Machine-learning estimates, not calculations

Compound & Functional & Remark & Work of separation W_sep [J m-2] \\
\hline
RuAl(110) with a V5Si3(110) overlayer & surrogate r²SCAN+rVV10 & - & 4.8 \\
P42/m PdS(101) on Fm-3m SnTe(110) & surrogate r²SCAN+rVV10 & - & 1.1 \\
CuZn(110) in contact with MoO3(100) & surrogate r²SCAN+rVV10 & this method failed a lab check: a work of adhesion's change between two substrates & 0.8 \\
Fm-3m Al(111) on P6/mmm YCu5(0001) & surrogate r²SCAN+rVV10 & - & 3.4 \\
Bi2GeO5(100) with a CsPbCl3(100) overlayer & surrogate r²SCAN+rVV10 & - & 0.6 \\
PtTe(0001) with a Hf2S(10-10) overlayer & surrogate r²SCAN+rVV10 & - & 1.1 \\
C2/m Ni3Sn4(001) on P4/nmm PaAs2(001) & surrogate r²SCAN+rVV10 & - & 1.5 \\
Pnma Ca2Si(001) on R-3 CaMgC2O6(10-14) & surrogate r²SCAN+rVV10 & - & 0.9 \\
NdGa2(0001) with a ScB2(11-20) overlayer & surrogate r²SCAN+rVV10 & - & 2.8 \\
Tl(0001) in contact with LiF(001) & surrogate r²SCAN+rVV10 & this method failed a lab check: a work of adhesion's change between two substrates & 0.3 \\
Pm-3m FeNi3(100) on Cmcm LaRh(010) & surrogate r²SCAN+rVV10 & - & 2.8 \\
FeCo(110) with a PtTe2(0001) overlayer & surrogate r²SCAN+rVV10 & - & 1.9 \\
Ag(001) in contact with BaO-ended BaZrO3(001) & surrogate r²SCAN+rVV10 & this method failed a lab check: a work of adhesion's change between two substrates & 0.6 \\
Ir(100) with a Cs(100) overlayer & surrogate r²SCAN+rVV10 & - & 1.7 \\
YbIn(111) with a fcc Co(111) overlayer & surrogate r²SCAN+rVV10 & - & 2.6 \\
YTaO4(001) with a NbRu(111) overlayer & surrogate r²SCAN+rVV10 & this method failed a lab check: work of separation & 2.3 \\
Pnma BaCO3(001) on P-3m1 SrMg2N2(0001) & surrogate r²SCAN+rVV10 & - & 0.7 \\
R3m MoS2(0001) on R-3 ZnSnF6(01-12) & surrogate r²SCAN+rVV10 & - & 0.2 \\
AgMg(110) on Co-ended CoSi(111) (FeSi structure) & surrogate r²SCAN+rVV10 & this method has passed no lab check, and failed one on pairs that react & 2.3 \\
RbCaF3(100) with a NaBr(100) overlayer & surrogate r²SCAN+rVV10 & - & 0.4 \\
Ba(110) in contact with HfSi2(101) & surrogate r²SCAN+rVV10 & this method has passed no lab check, and failed one on pairs that react & 1.8 \\
AlN(10-10) with a TiAl3(112) overlayer & surrogate r²SCAN+rVV10 & this method failed a lab check: work of separation & 2.3 \\
NiSb(10-10) with a tetragonal YSi2(001) overlayer & surrogate r²SCAN+rVV10 & - & 1.7 \\
NaScO2(0001) with a ScB12(111) overlayer & surrogate r²SCAN+rVV10 & this method failed a lab check: work of separation & 0.9 \\
Hf(0001) in contact with HfC(001) & surrogate r²SCAN+rVV10 & this method has passed no lab check, and failed one on pairs that react & 3.1 \\
Pm-3m TmIn3(110) on Fm-3m NbN(100) & surrogate r²SCAN+rVV10 & - & 1.7 \\
Pnma Ru4Si3(001) on Pnma PdSi(101) & surrogate r²SCAN+rVV10 & - & 3.2 \\
Sr2ZnN2(110) with a Cr3C2(101) overlayer & surrogate r²SCAN+rVV10 & this method failed a lab check: work of separation & 1.8 \\
TaRu(111) with a Na(111) overlayer & surrogate r²SCAN+rVV10 & - & 1.8 \\
Pnma TiSi(110) on Pm-3n V3Sn(100) & surrogate r²SCAN+rVV10 & - & 4 \\
Ti(10-10) with a WSi2(101) overlayer & surrogate r²SCAN+rVV10 & - & 4.5 \\
Pt6Si5(001) with a TiB2(0001) overlayer & surrogate r²SCAN+rVV10 & - & 5 \\